N24Re10Ta5Ti [C2/m, monoclinic]
functional: ML-DFT-r2SCAN
formation energy: -0.56 eV/atom

B3Sc4W3Zr3 [P1, triclinic]
functional: ML-DFT-r2SCAN
formation energy: -0.28 eV/atom

N4Sc2Sr3 [C2/c, monoclinic]
functional: ML-DFT-r2SCAN
formation energy: -1.30 eV/atom

Mn49Mo7Sr4Ti4 [Imm2, orthorhombic]
functional: ML-DFT-r2SCAN
formation energy: 0.07 eV/atom

AcK3La2S6 [C2/m, monoclinic]
functional: ML-r2SCAN+rVV10
formation energy: -2.21 eV/atom

Ga4Sc5Zn [P4/mmm, tetragonal]
functional: ML-DFT-r2SCAN
formation energy: -0.59 eV/atom

CdO3Pt [Pnma, orthorhombic]
functional: ML-DFT-r2SCAN
formation energy: -0.88 eV/atom

GaNb2V3 [P63/mmc, hexagonal]
functional: ML-DFT-r2SCAN
formation energy: -0.18 eV/atom

Na2Th2Cu2Si2N3 [P1]
functional: ML-DFT-r2SCAN
formation energy: -0.88 eV/atom

Cu7O5Rb3 [P-62c, hexagonal]
functional: ML-r2SCAN+U
formation energy: -0.87 eV/atom

Ga2RuW [P1, triclinic]
functional: ML-HSE06+D3
formation energy: -0.16 eV/atom

I6Na2Zr [P-31m, trigonal]
functional: ML-r2SCAN+rVV10
formation energy: -1.25 eV/atom

Mg2NbNi5BO9 [P-1]
functional: ML-DFT-r2SCAN
formation energy: -1.88 eV/atom

B8Bi6Cu16MgS32Sc [I-4, tetragonal]
functional: ML-r2SCANh
formation energy: -0.50 eV/atom

Sr5Zn [C2/m, monoclinic]
functional: ML-DFT-r2SCAN
formation energy: -0.04 eV/atom

Ca2Mg2Sb2Te [R-3m, rhombohedral]
functional: ML-r2SCAN+rVV10
formation energy: -1.19 eV/atom

AlIn2MnTi4 [P4/mmm, tetragonal]
functional: ML-DFT-r2SCAN
formation energy: -0.24 eV/atom

EuZnIn2Sn [I4mm]
functional: ML-r2SCAN+rVV10
formation energy: -0.40 eV/atom

CsHMnO10P3 [R3c, rhombohedral]
functional: ML-r2SCAN+U
formation energy: -2.33 eV/atom

O12PdRu3Zn2 [Cmmm, orthorhombic]
functional: ML-DFT-r2SCAN
formation energy: -1.01 eV/atom

Cr4Ta3V2 [Imma, orthorhombic]
functional: ML-DFT-PBEsol
formation energy: -0.09 eV/atom

AlLaRuV [Pmn21, orthorhombic]
functional: ML-DFT-r2SCAN
formation energy: -0.34 eV/atom

Sm2Ta2Zr3 [C2/m, monoclinic]
functional: ML-r2SCAN+rVV10
formation energy: 0.11 eV/atom

HfLa13Se7Sn7 [P-1, triclinic]
functional: ML-DFT-HSE06
formation energy: -1.51 eV/atom

O4PuTh [P4/mmm, tetragonal]
functional: ML-DFT-r2SCAN
formation energy: -3.85 eV/atom

O4SnSr3 [Cm, monoclinic]
functional: ML-DFT-r2SCAN
formation energy: -2.56 eV/atom

SrCa(CO3)2 [R-3]
functional: ML-DFT-r2SCAN
formation energy: -2.42 eV/atom

Ir2RuSn7 [Fmm2, orthorhombic]
functional: ML-DFT-r2SCAN
formation energy: -0.20 eV/atom

GeP4Si2 [C2/m, monoclinic]
functional: ML-r2SCAN+rVV10
formation energy: -0.07 eV/atom

NbScSi2 [P21/m, monoclinic]
functional: ML-DFT-r2SCAN
formation energy: -0.79 eV/atom

SnBi3(VO4)6 [R3]
functional: ML-DFT-r2SCAN
formation energy: -1.97 eV/atom

HfTi6Sn6 [Cm]
functional: ML-DFT-r2SCAN
formation energy: -0.36 eV/atom